These calculated values have been blurred a little, so none is exact

[approximate r2SCAN] ZrO2, mobile interstitial Cl in charge state -1, tetragonal (remark: The r2SCAN search in the smaller supercell gave a path whose top lies 0.7 eV above this path's highest saddle in that same cell; With this defect the whole of the smaller supercell can distort from the tetragonal structure, and fall in r2SCAN by 1.8 eV; The lowest form's or the saddle's largest moves, in the smaller cell and then in HSE06, add up to over 0.8 Å, so HSE06's value is less sure): kinetic barrier to long-range diffusion (within the (0 0 1) plane) = 0.74 eV
[approximate r2SCAN] wurtzite AlN, W on interstitial sites, q = +2, unpaired electrons: 2: long-range migration barrier (within the (0 0 1) plane) = 1.88 eV
[approximate HSE06] GaN (space group P63mc), interstitial zirconium diffusion, wurtzite, charge +2: long-range migration barrier (within the (0 0 1) plane) = 2.15 eV
[approximate r2SCAN] orthorhombic NiSi, Pd_Ni–V_Ni complex: migration barrier (in all three dimensions) = 2.92 eV
[approximate r2SCAN] In2O3 (space group Ia-3), He interstitial [0], bixbyite: long-range migration barrier (in all three dimensions) = 1.21 eV
[approximate HSE06] Al2O3 (space group C2/m), Si interstitial in charge state +4, θ-phase (remark: In r2SCAN a form with the displaced host atom further from the guest, or the host further rearranged, lies up to 0.2 eV below the lowest compact form): activation energy for migration (along [0 1 0]) = 1.45 eV
[approximate r2SCAN] HfO2 (space group P21/c), Co interstitial carrying total charge +2, monoclinic, unpaired electrons: 1 (remark: If the spin changes on the way, to 3 unpaired electrons, the barrier in r2SCAN could be as low as 3.10 eV; If the spin changes on the way, to 3 unpaired electrons, the barrier in HSE06 could be as low as 2.89 eV): migration barrier (along [1 0 1]) = 3.15 eV
[approximate HSE06] GeO2 (space group P3121), H in interstitial configuration, q = +1, α-quartz: activation energy for migration (in all three dimensions) = 0.53 eV
[approximate r2SCAN] fluorite-type NiSi2, Mn_Ni-V_Ni pair (remark: The final single points moved r2SCAN's barrier by +0.35 eV, so it depends on the k-points, or on which electronic state a run finds; In r2SCAN the search met a form with two or more host atoms on other elements' sites, 1.5 eV under the path's top; The r2SCAN search in 96 sites also met a path whose top is at only about 3.0 eV): migration barrier (in all three dimensions) = 3.64 eV
[approximate r2SCAN] Cu2O, +3 state of interstitial La, cuprite (remark: The lowest form's or the saddle's largest moves, in the smaller cell and then in HSE06, add up to over 0.8 Å, so HSE06's value is less sure): migration enthalpy (in all three dimensions) = 0.37 eV
[approximate r2SCAN] TiC, diffusing O interstitials, rock-salt: migration barrier (in all three dimensions) = 4.03 eV
[approximate r2SCAN] YOF (space group R-3m), Mn on interstitial sites in charge state +2, rhombohedral, unpaired electrons: 5 (remark: In r2SCAN the search met a form with two or more host atoms on other elements' sites, 2.6 eV under the path's top): kinetic barrier to long-range diffusion (within the (0 0 1) plane) = 2.91 eV
[approximate r2SCAN] bcc Ta, Si(Ta) diffusing via V(Ta): diffusion barrier (in all three dimensions) = 1.52 eV
[approximate HSE06] CaF2 (space group Fm-3m), germanium migration by the interstitial mechanism, fluorite-type, charge +2 (remark: r2SCAN's barrier changed by -0.34 eV from the smaller supercell to the larger, so it may not be converged in the cell's size): hopping barrier for long-range diffusion (in all three dimensions) = 1.82 eV
[approximate r2SCAN] rutile SnO2, Zr_Sn–V_Sn complex [-4]: energy barrier for diffusion (excluding formation) (in all three dimensions) = 2.89 eV
[approximate r2SCAN] ZnTe (space group F-43m), C in interstitial configuration, q = 0, zinc-blende: migration barrier (in all three dimensions) = 0.95 eV